# ML estimates (not calculations)

Within ML-r²SCAN, Na<sub>2</sub>SF<sub>6</sub> (I-43m, No. 217) is found to have a bulk modulus B of 28.9 GPa. Within ML-r²SCAN, PdIr<sub>4</sub>Ga<sub>8</sub>Nb<sub>3</sub>La<sub>2</sub> (P4mm, No. 99) is found to have a bulk modulus B of 142 GPa.